ML estimates for real and hypothetical materials.

Q: What does ML-r²SCAN give for AcGe3 [P2/m]?
A: The ⟨ε2^inter⟩ (800–2500 nm) is 29.4.

Task: estimate the ML-r²SCAN result for Ba3Hf2Cr8As8P4 [C2/m].
Answer: ε2 at 3 eV excluding the intraband (Drude) term 11.2

Q: What does ML-r2SCAN+rVV10 give for the cubic SrPd2(111)/cubic Fe3Al(110) interface?
A: The Φ(SrPd2) − Φ(Fe3Al) is -1.88 eV.

Task: estimate the ML-r²SCAN result for Ti5In3Ni [P6_3/mcm].
Answer: K 111 GPa

Task: estimate the ML-r2SCAN+U result for Ni2MnGeO6 [P-1].
Answer: slope of ln(magnetic moment) vs. ln(volume) 0.35

Task: estimate the ML-r²SCAN result for Sb11FeSi24 [C222].
Answer: elastic modulus (E) 107 GPa

Q: What does ML-HSE06 give for BaSrNiO3 [Pnma]?
A: The Δn is 0.069.

Task: estimate the ML-r2SCAN with HSE06 band edges result for the point defect H_i in PbUV2O9 [P2_1/c] (in the growth that favours it most) (remark: further charges may be stable).
Answer: energy of formation for net charge +1 with the electron chemical potential at the VBM -1.85 eV